# Machine-learning estimates for real and hypothetical materials

With ML-r2SCAN meta-GGA, we obtain for a (100) slab of In2Ti (Fddd, No. 70) a surface energy σ of 0.95 J/m2.